formula	method	remark	valence band discontinuity ΔE$_{v}$ (positive if higher in AlAs$_{0.1875}$Sb$_{0.8125}$) [eV]
interface of AlAsSb (Sb fraction 0.8125) with In$_{0.0625}$Ga$_{0.9375}$As$_{0.125}$Sb$_{0.875}$, pseudomorphic on In$_{0.125}$Al$_{0.875}$Sb(001)	ML-HSE06+SOC	this method failed a lab check	-0.49